Estimates, from a fitted model

# ML-estimated atomic volume Ω [Å^3]; ML-estimated enthalpy of formation [eV per atom]; ML-estimated thermal conductivity [W m⁻¹ K⁻¹]; ML-estimated bulk modulus K [GPa]; ML-estimated Debye temperature θ_D [kelvin]
K3ScNb2O8 (P-3m1), 15.77 -2.90 1.83 65 402
SrTmCoO4 (strontium thulium cobalt oxide), 12.40 -2.84 2.80 141 417
intermetallic MnAg, 16.58 0.02 46.7 83 266
I3BrF2, 29.5 -0.58 0.74 11.5 125
Li2Pd3Si (lithium palladium silicide), 13.48 -0.64 36.0 116 270
SrTiGe2O7, 13.24 -2.60 2.00 100 437
NdCuTe2, 26.3 -1.10 1.08 55 209
Sm2Si3Sn4TeS12, 24.4 -1.00 0.57 35.3 232
InAs3O9 (Cc), 13.60 -1.51 5.0 50 360
PNi3C, 10.18 -0.21 12.9 203 382
SrC8Cl4O2, 18.10 -0.53 1.89 13.0 207
Sr3Si4 (strontium silicide), 26.4 -0.47 4.26 49.2 331
Mn2Zn2OF6, 12.02 -2.64 2.59 103 402
GaH8Se8Br8O4F16, 17.63 -1.14 0.86 13.2 163
AsSnSe2F6, 19.14 -1.79 1.08 16.3 184
LiMgFeF6, 11.03 -3.13 4.01 63 505
K2V2ZnO7 (potassium vanadium zinc oxide), 16.27 -2.33 1.66 34.6 314
K3Ba3Hg2Te3Cl23, 29.4 -1.57 0.404 18.3 153
NaMn3H3CoO6, 10.12 -1.61 2.46 74 416
CeCu(WO4)2, 13.00 -2.41 2.02 100 320
Ba3P2S8 (barium orthothiophosphate), 25.7 -1.53 1.31 37.3 247
Na6Be3B4O12, 10.61 -2.60 2.81 65 532
ZnS0.9O0.1, 19.01 -1.08 6.3 82 341
SrNi2As2O8, 12.33 -1.82 2.97 67 399
Sr0.96Fe0.04O (strontium iron oxide), 16.90 -2.99 4.37 96 417
CsGdSe2 (cesium gadolinium selenide), 32.8 -1.98 1.41 37.1 195
H16PtC4N2Br2O2, 10.32 -0.40 1.38 15.0 234
Ga4HBr6, 28.0 -0.81 0.95 14.5 140
K3Mo2O6F3, 16.01 -2.41 1.42 27.4 255
K4CaZr3F18 (potassium calcium zirconium fluoride), 15.00 -3.81 1.47 37.0 315
K8Eu5As3W3S28, 25.9 -1.22 0.91 26.0 199
Ag2MgSnTe4 (silver magnesium tin telluride), 32.4 -0.36 0.96 36.1 164